ML-DFT (r2SCAN) predicts that the (11-20) surface of CdGa4P4Se (space group R3m) has a surface energy γ of 0.70 J/m2.
ML-DFT (r2SCAN) predicts that the (11-2) surface of La5Y2Tm3Al2Pt4 (space group C2/m) has a surface energy γ of 0.99 J/m2.
ML-DFT (r2SCAN) gives the (0001) surface of LaGaV2O8 (space group P-3m1) a surface energy γ of 0.74 J/m2.
ML-DFT (r2SCAN) predicts that PuLi₂SbSe₄(113̄) (space group P2/m, No. 10) has a surface energy γ of 0.35 J/m2.
ML-DFT (r2SCAN) predicts that Al₂Mn₃Cs₂GeS₈(105) (space group I4₁/amd, No. 141) has a surface energy γ of 0.38 J/m2.
ML-DFT (r2SCAN) gives the (131) face of MgSiAs₂ (magnesium silicon arsenide) (space group C222, No. 21) a surface energy γ of 0.73 J/m2.
ML-DFT (r2SCAN) predicts that the (01-18) surface of Sr2Mg(BO3)2 (space group R-3m) has a surface energy γ of 0.85 J/m2.
ML-DFT (r2SCAN) gives Rh₄IrCeSi₂(101) (space group P4/mmm, No. 123) a surface energy γ of 1.93 J/m2.
ML-DFT (r2SCAN) gives YBa₅O₆(101̄) (space group C2/m, No. 12) a surface energy γ of 0.36 J/m2.
ML-DFT (r2SCAN) predicts that TaTi₃O₄(100) (space group Pm3̄m, No. 221) has a surface energy γ of 1.21 J/m2.
ML-r2SCAN+rVV10 predicts that the (001) surface of ZrAu2AsP (space group Pm) has a surface energy γ of 0.85 J/m2.
ML-DFT (r2SCAN) predicts that CaPN₂(100) (space group Cmce, No. 64) has a surface energy γ of 0.81 J/m2.
ML-DFT (r2SCAN) gives PdMg₂(101) (space group Pnma, No. 62) a surface energy γ of 1.04 J/m2.
ML-DFT (r2SCAN) predicts that Cu₄Ca₃Ge₄(0001) (space group R3̄c, No. 167) has a surface energy γ of 1.00 J/m2.
ML-r2SCAN+U gives AuNi₂F₆(102̄) (space group P2₁/c, No. 14) a surface energy γ of 0.55 J/m2.
ML-r2SCAN+rVV10 gives ordered Mg₀.₈Hg₀.₂S(601̄) (space group C2/m, No. 12) a surface energy γ of 0.61 J/m2.
ML-r2SCAN+U+rVV10 gives Ni₃CaO₇(112̄6) (space group R3̄, No. 148) a surface energy γ of 1.48 J/m2.
ML-r2SCAN+rVV10 gives Sr₂SiS₄(201̄) (space group P2₁, No. 4) a surface energy γ of 0.54 J/m2.
ML-r2SCAN+rVV10 gives RhBiBa₂O₆(211) (space group Fm3̄m, No. 225) a surface energy γ of 1.05 J/m2.
ML-DFT (r2SCAN) gives the (100) surface of Mn5Ga6Fe4Ni2 (space group I4/mmm) a surface energy γ of 1.57 J/m2.
ML-DFT (r2SCAN) gives Ir₃Rh(112̄1) (space group P6̄m2, No. 187) a surface energy γ of 2.63 J/m2.
ML-DFT (r2SCAN) gives MoCoNb₅P₃(110) (space group Pmmm, No. 47) a surface energy γ of 2.16 J/m2.
ML-DFT (r2SCAN) gives In₂GeSe₂(112̄0) (space group R3m, No. 160) a surface energy γ of 0.58 J/m2.
ML-r2SCAN+rVV10 predicts that the (111) surface of Hf2MnCo (space group Fm-3m) has a surface energy γ of 2.80 J/m2.